Compound	Space group	Method	Remark	Result
monoclinic YTiBiPt₇RhO₁₄	P2/m	ML-r2SCAN	-	shear modulus 66 GPa
amorphous Al₁₁B₃₂Co₅₇	-	ML-r2SCAN	a learned potential made the glass	formation energy -0.09 eV/atom
lanthanum in hexagonal close-packed cobalt at 900 K	-	ML-r2SCAN	-	free energy of segregation to grain boundaries -1.79 eV
orthorhombic SrInFe₆Cu₂Ni₂₆	Amm2	ML-r2SCAN	-	formation energy -0.03 eV/atom